According to ML-r2SCAN+rVV10 with HSE06 band edges, the hexagonal Mo2GaC (0001)/tetragonal AlInP2 (001) [zincblende (100)] interface (remark: this method failed a lab check) has an n-type Schottky barrier of 0.94 eV.

According to ML-r2SCAN+rVV10 with HSE06 band edges, the tetragonal MnGa (001)/cubic CdS (110) interface (remark: this method failed a lab check) has an n-type Schottky barrier of -0.01 eV.

At the ML-r2SCAN+rVV10 with HSE06 band edges level, the TiSi2 (021) (Cmcm)/cubic NaF (100) interface (remark: this method failed a lab check) shows an n-type Schottky barrier of 3.63 eV.

According to ML-r2SCAN+rVV10 with HSE06 band edges, the cubic AcH2 (111)/orthorhombic MgB7 (011) interface (remark: this method failed a lab check) has an n-type Schottky barrier of 1.00 eV.

According to ML-r2SCAN+rVV10 with HSE06 band edges, the orthorhombic Nb3B4 (001)/B3 BeTe (110) interface (remark: this method failed a lab check) has an n-type Schottky barrier of 1.40 eV.

At the ML-r2SCAN+rVV10 with HSE06 band edges level, the Co2Si-type Ni2Ge (101)/orthorhombic Bi2SiO5 (110) interface (remark: this method failed a lab check) shows an n-type Schottky barrier of 1.44 eV.

At the ML-r2SCAN+rVV10 with HSE06 band edges level, the face-centered cubic Au (100)/defect chalcopyrite ZnAl2Te4 (100) interface, fit 2 (remark: this method failed a lab check) shows an n-type Schottky barrier of 1.37 eV.

At the ML-r2SCAN+rVV10 with HSE06 band edges level, the cubic TiC (100)/high-temperature BaGeO3 (001) interface (remark: this method failed a lab check) shows an n-type Schottky barrier of 1.04 eV.

At the ML-r2SCAN+rVV10 with HSE06 band edges level, the CuAu-I-type MnPt (001)/monoclinic AlGa3N4 (010) [wurtzite (11-20)] interface (remark: this method failed a lab check) shows an n-type Schottky barrier of 1.49 eV.

At the ML-r2SCAN+rVV10 with HSE06 band edges level, Im-3m Cr(110) on P42/mmc PtS(101) (remark: this method failed a lab check) shows an n-type Schottky barrier of 0.72 eV.

At the ML-r2SCAN+rVV10 with HSE06 band edges level, the face-centered cubic Al (111)/M-LiTa3O8 (110) interface (remark: this method failed a lab check) shows an n-type Schottky barrier of 0.30 eV.

According to ML-r2SCAN+rVV10 with HSE06 band edges, the trigonal Ta2C (10-10)/trigonal CuScS2 (11-20) interface (remark: this method failed a lab check) has an n-type Schottky barrier of 0.54 eV.

According to ML-r2SCAN+rVV10 with HSE06 band edges, the hexagonal NbSe2 (0001)/orthorhombic SrCaSi (100) interface (remark: this method failed a lab check) has an n-type Schottky barrier of 0.73 eV.

According to ML-r2SCAN+rVV10 with HSE06 band edges, the orthorhombic LaRh (010)/orthorhombic Gd3GaO6 (110) interface (remark: this method failed a lab check; 4f levels left out) has an n-type Schottky barrier of 1.30 eV.

At the ML-r2SCAN+rVV10 with HSE06 band edges level, the cubic Ir (111)/cubic KCl (100) interface (remark: this method failed a lab check) shows an n-type Schottky barrier of 3.20 eV.

At the ML-r2SCAN+rVV10 with HSE06 band edges level, the tetragonal TiAl3 (001)/rhombohedral RbSmS2 (10-14) interface, fit 2 (remark: this method failed a lab check; 4f levels left out) shows an n-type Schottky barrier of 0.51 eV.

According to ML-r2SCAN+rVV10 with HSE06 band edges, the delafossite PtCoO2 (0001)/trigonal CaMg2As2 (0001) interface (remark: this method failed a lab check) has an n-type Schottky barrier of 0.49 eV.

According to ML-r2SCAN+rVV10 with HSE06 band edges, I4/mmm Hf3Te2(001) on I4/mcm BaTe2(100) (remark: this method failed a lab check) has an n-type Schottky barrier of 0.90 eV.

According to ML-r2SCAN+rVV10 with HSE06 band edges, the hexagonal C (0001)/rhombohedral InSe (0001) interface (remark: this method failed a lab check) has an n-type Schottky barrier of -0.01 eV.

According to ML-r2SCAN+rVV10 with HSE06 band edges, the B35 CoSn (10-10)/trigonal Si3N4 (10-10) interface (remark: this method failed a lab check) has an n-type Schottky barrier of 4.25 eV.

According to ML-r2SCAN+rVV10 with HSE06 band edges, the β-Ta2N (10-10)/wurtz-stannite AgCd2GaS4 (010) interface (remark: this method failed a lab check) has an n-type Schottky barrier of 0.40 eV.

At the ML-r2SCAN+rVV10 with HSE06 band edges level, the face-centered cubic Pd (110)/cubic GaSb (110) interface (remark: this method failed a lab check) shows an n-type Schottky barrier of 0.54 eV.

According to ML-r2SCAN+rVV10 with HSE06 band edges, the orthorhombic NbB (001)/rhombohedral BiAlO3 (11-20) interface (remark: this method failed a lab check) has an n-type Schottky barrier of 0.95 eV.

According to ML-r2SCAN+rVV10 with HSE06 band edges, Pnma CoB(001) on Pm-3m LaAlO3(110) (remark: this method failed a lab check) has an n-type Schottky barrier of 1.21 eV.

At the ML-r2SCAN+rVV10 with HSE06 band edges level, the NaCl-type TbAs (100)/tetragonal Ga2Te5 (121) interface (remark: this method failed a lab check; 4f levels left out) shows an n-type Schottky barrier of 0.66 eV.

At the ML-r2SCAN+rVV10 with HSE06 band edges level, the α-Co2Si (100)/zircon-type HfSiO4 (110) interface (remark: this method failed a lab check) shows an n-type Schottky barrier of 2.52 eV.

At the ML-r2SCAN+rVV10 with HSE06 band edges level, the hexagonal V2AlC (0001)/scheelite ZrGeO4 (001) interface (remark: this method failed a lab check) shows an n-type Schottky barrier of 1.20 eV.

According to ML-r2SCAN+rVV10 with HSE06 band edges, the C11b TaNi2 (001)/cubic GaAs (100) interface (remark: this method failed a lab check) has an n-type Schottky barrier of 1.09 eV.

According to ML-r2SCAN+rVV10 with HSE06 band edges, the L12 TmIn3 (100)/t-ZrO2 (001) interface (remark: this method failed a lab check; 4f levels left out) has an n-type Schottky barrier of 0.80 eV.

According to ML-r2SCAN+rVV10 with HSE06 band edges, the cubic LiZn (100)/cubic CdTe (100) interface (remark: this method failed a lab check) has an n-type Schottky barrier of 0.26 eV.

According to ML-r2SCAN+rVV10 with HSE06 band edges, the rhombohedral Ni3Se2 (01-12)/α-B6O (0001) interface (remark: this method failed a lab check) has an n-type Schottky barrier of 0.47 eV.

According to ML-r2SCAN+rVV10 with HSE06 band edges, the orthorhombic Cu2SnTe3 (010)/monoclinic ZrO2 (11-1) interface, fit 2 (remark: this method failed a lab check) has an n-type Schottky barrier of 1.67 eV.